Crystal & Space group & Functional & Estimated bandgap [eV] \\
\hline
USc2Mg3Na2O9 & P-1 & ML-r2SCAN meta-GGA & 0.84 \\
Zr2CaSrGe2O10 & P1 & ML-r²SCAN+rVV10 & 4.57 \\